These calculated values have been blurred a little, so none is exact

compound  space group  system  method  remark  result
monoclinic HfO2  -  S_O-Sn_Hf pair  approximate HSE06  a level of S_O–Sn_Hf may be missing  pair binding energy (S_O(0) + Sn_Hf(-2) → S_O–Sn_Hf(-2)) 1.11 eV
diamond cubic Si  -  complex of boron at a silicon site and an extra, interstitial silicon atom  approximate HSE06  -  neutral-state association energy 0.78 eV
monoclinic ZrO2  -  complex of substitutional Ge on the Zr sublattice and N on the O site  approximate HSE06  -  neutral complex dissociation energy 0.64 eV
monoclinic Ga2O3  -  S on O's site next to interstitial Ga  approximate HSE06  S_O–Ga_i(+3) may not be converged  binding energy (positive if they attract) (Fermi level at mid-gap) 0.25 eV
InGaZnO4  P2/m  nearest-neighbor pair of an O_i interstitial and Al on the Ga site, an ordered alloy  approximate HSE06  -  E_B (neutral) 0.39 eV
cubic GaAs  -  magnesium at a gallium site beside substitutional gallium on the arsenic sublattice  approximate HSE06  -  binding energy (attraction positive) for Ga_As(-1) + Mg_Ga(-1) → Ga_As–Mg_Ga(-2) 0.47 eV
tetragonal GeO2  -  Al on Ge's site next to Ga on Ge's site  approximate HSE06  -  neutral-state association energy 0.5 eV
diamond-cubic Ge  -  single Sb atom replacing Ge and a vacant Ge site on neighbouring sites  approximate HSE06  -  complex binding energy with E_F at the conduction band's bottom 1.76 eV
h-BN  P63/mmc  nearest-neighbour configuration of a single H interstitial and B at a site normally held by N  approximate HSE06  -  binding energy in the neutral charge state 2.95 eV
orthorhombic Si2N2O  -  H_i defect and a vacancy on the Si sublattice on neighbouring sites  approximate HSE06  v_Si–H_i(-3) may not be converged; the host may rearrange around v_Si(-2); v_Si can rearrange into a lower defect  fixed-charge binding energy for v_Si(-2) + H_i(-1) → v_Si–H_i(-3) 4.98 eV
wurtzite GaN  P63mc  P occupying one N site and P at a site normally held by N on neighbouring sites  approximate HSE06  -  binding energy for P_N(0) + P_N(0) → P_N–P_N(0) 0.23 eV
low quartz (SiO2)  -  substitutional Hf on the Si site and one Hf atom in place of a host Si atom side by side  approximate HSE06  -  binding energy (positive if they attract) (between neutral defects) -0.13 eV
diamond (C)  -  Al_C-C_i pair  approximate HSE06  -  complex binding energy, Al_C(-1) + C_i(-1) → Al_C–C_i(-2) 1.86 eV
α-Al2O3  -  vacancy left by a missing Al atom directly beside the Mg_Al substitutional defect  approximate HSE06  Mg_Al–v_Al(-4) may not be converged; Mg_Al–v_Al can rearrange into a lower defect; v_Al can rearrange into a lower defect  binding energy (positive if they attract) (Mg_Al(-1) + v_Al(-3) → Mg_Al–v_Al(-4)) -1.18 eV
fluorite CaF2  -  one La atom in place of a host Ca atom and a single Ca vacancy side by side  approximate HSE06  -  pair binding energy (La_Ca(+1) + v_Ca(-2) → La_Ca–v_Ca(-1)) 0.74 eV
wurtzite AlN  -  Ca_Al-Y_Al complex  approximate HSE06  -  binding energy (positive if they attract) (between neutral defects) 0.21 eV
wurtzite ZnO  P63mc  Ag in place of one Zn atom next to a missing Zn atom  approximate HSE06  -  binding energy (positive if they attract) (Ag_Zn(0) + v_Zn(-2) → Ag_Zn–v_Zn(-2)) 0.48 eV
zinc-blende ZnS  -  V_Zn defect in the first coordination shell of Cl occupying one S site  approximate HSE06  -  binding energy with the Fermi level at the conduction band's bottom 1.67 eV
MgO  Fm-3m  nearest-neighbour pair of Ga substituting for Mg and one N atom in place of a host O atom  approximate HSE06  -  fixed-charge binding energy for Ga_Mg(+1) + N_O(-1) → Ga_Mg–N_O(0) 1.61 eV
ZrSiO4  I41/amd  vacancy on the O sublattice adjacent to a single Si vacancy  approximate HSE06  the host may rearrange around v_O–v_Si(+1); v_O–v_Si can rearrange into a lower defect; the host may rearrange around v_Si(-1); v_Si can rearrange into a lower defect  energy lowering upon pairing, v_O(+2) + v_Si(-1) → v_O–v_Si(+1) 3.71 eV
4H-SiC  -  P_C-V_C pair  approximate HSE06  -  energy gain upon P_C(+1) + v_C(+1) → P_C–v_C(+2) 0.12 eV
2H-WSe2  -  N on Se's site next to a vacancy of Se  approximate HSE06  -  neutral binding energy 0.87 eV
2H-MoS2  P63/mmc  V_Mo-H_i complex  approximate HSE06  -  charge-conserving binding energy for v_Mo(-2) + H_i(+1) → v_Mo–H_i(-1) 2.51 eV
rhombohedral LaAlO3  -  Hf_Al-Sr_La complex  approximate HSE06  -  binding energy (positive if they attract) (Hf_Al(+1) + Sr_La(+1) → Hf_Al–Sr_La(+2)) 0.38 eV
β-Si3N4  -  P on Si's site next to Si on N's site  approximate HSE06  P_Si–Si_N(-2) can rearrange into a lower defect; P_Si–Si_N can rearrange into a lower defect  binding energy (positive if they attract) (P_Si(-1) + Si_N(-1) → P_Si–Si_N(-2)) 3.29 eV
HfZrO4  Pc  Si occupying one Hf site in the first coordination shell of C on the O sublattice, an ordered alloy  approximate HSE06  -  binding energy of the neutral pair 1.67 eV
zinc-blende CdTe  F-43m  V_Te-H_i pair  approximate HSE06  -  association energy for v_Te(0) + H_i(-1) → v_Te–H_i(-1) 1.59 eV
bixbyite Sc2O3  -  complex of a H atom at an interstitial site and a H interstitial  approximate HSE06  -  binding energy of the pair in charge state -2 -0.21 eV
hexagonal La2O3  -  1NN complex of the Sr-on-La substitution with Si at a site normally held by La  approximate HSE06  -  pair binding energy (Si_La(-1) + Sr_La(-1) → Si_La–Sr_La(-2)) 0.23 eV
zinc-blende InP  F-43m  N on P's site next to a vacancy of P  approximate HSE06  -  defect-pair binding energy for N_P(0) + v_P(+3) → N_P–v_P(+3) 0.29 eV
CuAu-I ordered InGaAs2  P-4m2  Te at a site normally held by As directly beside a vacancy left by a missing As atom, an ordered alloy  approximate HSE06  -  binding energy, neutral complex from neutral partners 0.35 eV
SiGe, ordered as zinc blende (the real alloy is random)  -  1NN complex of one H atom in an interstitial position with an interstitial F atom  approximate HSE06  F_i(+1) can rearrange into a lower defect; F_i can rearrange into a lower defect  complex binding energy with E_F at the valence band's top 0.21 eV